Learned estimates of DFT results for materials that may not exist (not simulated directly):

We ran ML-r²SCAN+rVV10 with HSE06 band edges on YB12(111) (Fm-3m) on CaZnF4(112) (I4_1/a) (remark: this method failed a lab check) and found that its Schottky barrier to the conduction band is 2.17 eV.
When Ni(001)/K2NiF4-structured Sr2TiO4(001) is calculated with ML-r²SCAN+rVV10 (remark: this method failed a lab check), the interfacial work of separation is 1.32 J/m^2.
When BaGaAlS4 in Cmcm is calculated with ML-r2SCAN meta-GGA, the B0 is 42.8 GPa.
When MoCr3Si4 in Imm2 is calculated with ML-r2SCAN meta-GGA, the plasma energy ħω_p is 1.60 eV.